According to ML-r2SCAN meta-GGA, Mg2FeS4 [#8] has a V/N of 18.5 Å3/atom.

According to ML-r2SCANh, Al32O47Se [#5] has a V/N of 9.12 Å3/atom.

According to ML-r2SCAN+U, NaCu3O4 [#84] has a V/N of 11.3 Å3/atom.

According to ML-r2SCAN meta-GGA, TlY3Se4 [#65] has a V/N of 26.6 Å3/atom.